# Neural-network predictions for known or invented materials (not calculations)

Task: estimate the ML-HSE06 hybrid DFT result for Ag2LiPaSe4 (space group P2/m).
Answer: predicted band-gap energy 1.13 eV

Q: What does ML-r2SCAN meta-GGA give for Sr2La2PbWO10 (space group Cmc21, No. 36)?
A: The B0 is 92 GPa.

Q: What does ML-r2SCAN meta-GGA give for MgIn on Ge(110)?
A: The interfacial energy σ is 0.46 J/m².

Task: estimate the ML-r²SCAN+rVV10 result for C26H42N4 (space group P-1, No. 2).
Answer: electron effective mass m* 5.7 m_0

Task: estimate the ML-r²SCAN+U result for Dy2MnRuO6 (space group P-1, No. 2).
Answer: mh* 4.1 m_0

Task: estimate the ML-r²SCAN+rVV10, quasi-harmonic to first order result for Hf2Ge (space group P63/mmc, No. 194).
Answer: average linear CTE at 300 K (r2SCAN) 7.6 ×10⁻⁶ K⁻¹

Q: What does ML-r²SCAN+rVV10 give for C22H24Bi2O6 (space group Cmm2, No. 35)?
A: The electron effective mass m* is 3.7 m_0.

Q: What does ML-r2SCAN meta-GGA give for Sr7Al4Fe8Pt2Au3 (space group C2/m, No. 12)?
A: The B0 is 58 GPa.

Q: What does ML-r2SCAN meta-GGA give for YTi8Ni3MoIr3 (space group I4/mmm, No. 139)?
A: The ΔEf is -0.59 eV atom⁻¹.

Q: What does ML-r2SCAN meta-GGA give for AgC3O4N (space group Pbca, No. 61)?
A: The mh* is 2.98 m_0.

Task: estimate the ML-r²SCAN+rVV10 result for S0.82Se0.13Pb0.05 glass (remark: a learned potential made the glass).
Answer: modulus of elasticity 10.9 GPa

Task: estimate the ML-r2SCAN meta-GGA result for NH glass (atomic ratio N:H = 55:45, 2.660 g/cc) (remark: a learned potential made the glass).
Answer: DC dielectric constant 7.02

Task: estimate the ML-r²SCAN+rVV10 result for the (102) surface of Cs2SbAs3S6 (space group Pca21).
Answer: ionization potential 4.60 eV

Q: What does ML-r2SCAN meta-GGA give for S0.5Se0.29Ge0.12As0.09 glass (remark: a learned potential made the glass)?
A: The DC dielectric constant is 6.64.

Task: estimate the ML-r²SCAN with HSE06's shift result for amorphous Al33Ta24Hf22Ti21 oxide (remark: a learned potential made the glass; this method failed a lab check).
Answer: predicted Tauc bandgap Eg 4.39 eV

Task: estimate the ML-r2SCAN meta-GGA result for Mg3InRePtRh2O13 (space group P3m1, No. 156).
Answer: static k value 18.3